amorphous Si57Al33La10 oxide by ML-r2SCAN (remark: a learned potential made the glass) -> energy of formation per atom -3.06 eV/atom
amorphous 69.8MgO·26SiO₂·4.2La₂O₃ by ML-r2SCAN (remark: a learned potential made the glass) -> energy of formation per atom -2.99 eV/atom
amorphous Ga₁₂As₇Te₂₀Se₆₁ by ML-r2SCAN+D3 (remark: a learned potential made the glass) -> energy of formation per atom -0.12 eV/atom
amorphous Ge₀.₈₆Ta₀.₁₄O₁.₆₆₄N₀.₂₇₁ by ML-r2SCAN (remark: a learned potential made the glass) -> energy of formation per atom -1.99 eV/atom
amorphous Si₀.₈₆Sc₀.₁₄O₁.₄₂₈N₀.₃₃₅ by ML-r2SCAN (remark: a learned potential made the glass) -> energy of formation per atom -2.59 eV/atom
amorphous Ge₈As₄₆Se₃₉S₇ by ML-r2SCAN+D3 (remark: a learned potential made the glass) -> energy of formation per atom -0.02 eV/atom
amorphous Ga₁₈Sb₂₃S₅₉ by ML-r2SCAN+D3 (remark: a learned potential made the glass) -> energy of formation per atom -0.41 eV/atom
amorphous Ga₂₃Sb₅Te₅₃Se₁₉ by ML-r2SCAN+D3 (remark: a learned potential made the glass) -> energy of formation per atom -0.20 eV/atom
amorphous 88.3SiO₂·11.7La₂O₃ by ML-r2SCAN (remark: a learned potential made the glass) -> energy of formation per atom -3.09 eV/atom
amorphous Al54Si46 oxide by ML-r2SCAN (remark: a learned potential made the glass) -> energy of formation per atom -3.00 eV/atom
amorphous Ga34Sb8Se58 by ML-r2SCAN+D3 (remark: a learned potential made the glass) -> energy of formation per atom -0.53 eV/atom
amorphous Ge₄₇Te₅₃ by ML-r2SCAN+D3 (remark: a learned potential made the glass) -> energy of formation per atom 0.05 eV/atom
amorphous Ge₂₈Si₇Se₃₆S₂₉ by ML-r2SCAN+D3 (remark: a learned potential made the glass) -> energy of formation per atom -0.27 eV/atom
amorphous As₃₈Se₁₁S₅₁ by ML-r2SCAN+D3 (remark: a learned potential made the glass) -> energy of formation per atom -0.05 eV/atom
amorphous Al33Si28Sr26Mg13 oxide by ML-r2SCAN (remark: a learned potential made the glass) -> energy of formation per atom -3.13 eV/atom
amorphous 98.5SiO₂·1.5Y₂O₃ by ML-r2SCAN (remark: a learned potential made the glass) -> energy of formation per atom -2.94 eV/atom
amorphous Se95Mg5 oxide by ML-r2SCAN (remark: a learned potential made the glass) -> energy of formation per atom -1.47 eV/atom
amorphous Ge₁₇Si₁₇Sb₂₇Se₃₉ by ML-r2SCAN+D3 (remark: a learned potential made the glass) -> energy of formation per atom -0.10 eV/atom
amorphous Si₁₂As₃₃Se₅₅ by ML-r2SCAN+D3 (remark: a learned potential made the glass) -> energy of formation per atom -0.14 eV/atom
amorphous Ge₈Sb₁₀Se₈₂ by ML-r2SCAN+D3 (remark: a learned potential made the glass) -> energy of formation per atom -0.03 eV/atom
amorphous Ge₈As₁₄S₇₈ by ML-r2SCAN+D3 (remark: a learned potential made the glass) -> energy of formation per atom -0.05 eV/atom
amorphous As21Ge12Se67 by ML-r2SCAN+D3 (remark: a learned potential made the glass) -> energy of formation per atom -0.07 eV/atom
amorphous Ge₃₃Si₁₁Sb₇Te₂₁Se₂₈ by ML-r2SCAN+D3 (remark: a learned potential made the glass) -> energy of formation per atom -0.05 eV/atom
amorphous Si55Y25Ti20 oxynitride with 31% N by ML-r2SCAN (remark: a learned potential made the glass) -> energy of formation per atom -2.56 eV/atom
amorphous Si13Ge8Te79 by ML-r2SCAN+D3 (remark: a learned potential made the glass) -> energy of formation per atom 0.07 eV/atom
amorphous Si38As4S58 by ML-r2SCAN+D3 (remark: a learned potential made the glass) -> energy of formation per atom -0.51 eV/atom
amorphous Si74Sr26 oxynitride with 18% N by ML-r2SCAN (remark: a learned potential made the glass) -> energy of formation per atom -2.66 eV/atom
amorphous Ge28Te64Se8 by ML-r2SCAN+D3 (remark: a learned potential made the glass) -> energy of formation per atom 0.04 eV/atom
amorphous 91.3SiO₂·6.2TiO₂·2.6Al₂O₃ by ML-r2SCAN (remark: a learned potential made the glass) -> energy of formation per atom -2.94 eV/atom
amorphous 30.7La₂O₃·42.5SiO₂·21.3Al₂O₃·5.5Ta₂O₅ by ML-r2SCAN (remark: a learned potential made the glass) -> energy of formation per atom -3.34 eV/atom
amorphous 69MgO·14.9Al₂O₃·11.9SiO₂·4.2Ta₂O₅ by ML-r2SCAN (remark: a learned potential made the glass) -> energy of formation per atom -2.95 eV/atom
amorphous Ge45Sb55 by ML-r2SCAN+D3 (remark: a learned potential made the glass) -> energy of formation per atom -0.01 eV/atom